- orthorhombic BaAg₂GeS₄ in I222, (100) face: ML-RPBE adsorption energy of O by RPBE 1.4 eV
- monoclinic GaCo₃SiIr in P2₁/c, (110) face: ML-BEEF-vdW, on RPBE's structures adsorption energy of H by BEEF-vdW -0.4 eV
- cubic Sc₄N₃ (scandium nitride) in Pm-3m, (210) face: ML-r2SCAN meta-GGA adsorption energy of CO by r2SCAN -3.6 eV
- PtP4 in P-1, (111) surface: ML-RPBE adsorption energy of COOH by RPBE -0.4 eV
- Ba2La2NbTc3As8 in Pnma, (101) surface: an ML model of the study of adsorption in HSE06 (starting from r2SCAN's structures) adsorption energy of F by HSE06 -2.0 eV
- Hf4MgSe7S in P-4m2, (001) surface: ML-RPBE adsorption energy of H by RPBE 0.4 eV
- cubic Sm-Pt-Ga compound SmPt₄Ga in F-43m, (331) face: ML-RPBE adsorption energy of H by RPBE -0.5 eV
- tetragonal EuBi₂O₆ (europium bismuth oxide) in P4₂/mnm, (110) face: an ML model of the study of adsorption in HSE06 (starting from r2SCAN's structures) adsorption energy of H by HSE06 -2.4 eV
- monoclinic CaYHf₈Pt₃N₇ in P2/m, (113) face: ML-RPBE adsorption energy of O by RPBE -1.8 eV
- triclinic Pd-Cu-Ag compound Pd₅Cu₅Ag₂ in P-1, (10-4) face: ML-RPBE adsorption energy of S by RPBE -1.1 eV
- InBi2Se3 in C2/m, (10-1) surface: ML-RPBE adsorption energy of C by RPBE 4.2 eV
- Ta5Nb2 in I4/mmm, (110) surface: ML-r2SCAN meta-GGA adsorption energy of H by r2SCAN -1.1 eV
- rhombohedral Mg₂Se₃ (magnesium selenide) in R-3m, (0001) face: an ML model of the study of adsorption in HSE06 (starting from r2SCAN's structures) adsorption energy of H by HSE06 0.4 eV
- cubic ScSi₁₁Hg₁₄Te₁₈ in F-43m, (210) face: an ML model of the study of adsorption in HSE06+D4 (starting from r2SCAN's structures) adsorption energy of S by HSE06+D4 -1.1 eV
- tetragonal BaTe₄O₆ in P4/mmm, (001) face: ML-r2SCAN meta-GGA adsorption energy of F by r2SCAN 0.0 eV
- monoclinic GaSe₂ (gallium selenide) in Pm, (001) face: ML-r2SCAN meta-GGA adsorption energy of H by r2SCAN 0.6 eV
- monoclinic Ir-Al compound IrAl in C2/m, (100) face: ML-RPBE adsorption energy of CH3 by RPBE 0.7 eV
- hexagonal Sc₄Ge₈Ir₅Os₁₅ in P-6m2, (30-31) face: ML-RPBE adsorption energy of O by RPBE -0.9 eV
- monoclinic AmTi₅F₄ (americium titanium fluoride) in C2/m, (20-1) face: an ML model of the study of adsorption in HSE06+D4 (starting from r2SCAN+rVV10's structures) adsorption energy of S by HSE06+D4 -3.1 eV
- orthorhombic Fe₂CuGe₂ (iron copper germanide) in Pmma, (001) face: ML-RPBE adsorption energy of H by RPBE -0.5 eV
- cubic Sc₂GeIr in Fm-3m, (110) face: ML-r2SCAN meta-GGA adsorption energy of CO by r2SCAN -2.1 eV
- V2GeN in P63/mmc, (10-10) surface: ML-r2SCAN meta-GGA adsorption energy of O by r2SCAN -1.0 eV
- triclinic thorium titanate in P-1, (001) face: ML-RPBE adsorption energy of N by RPBE 2.8 eV
- orthorhombic La-Y-Pd compound LaYPd₃ in Cmcm, (010) face: an ML model of the study of adsorption in HSE06+D4 (starting from r2SCAN's structures) adsorption energy of H by HSE06+D4 -0.6 eV